Neural-network predictions (not first-principles results)

| formula | symmetry | case | method | result |
|---|---|---|---|---|
| Ru$_{2}$Fe$_{7}$Sn$_{3}$ | P$\bar{1}$, No. 2 | (010) facet | ML-RPBE | DFT (RPBE) adsorption energy for O* 0.1 eV |
| lanthanum sulphate | R$\bar{3}$c, No. 167 | - | ML-r2SCAN+rVV10 | estimated band gap 5.6 eV |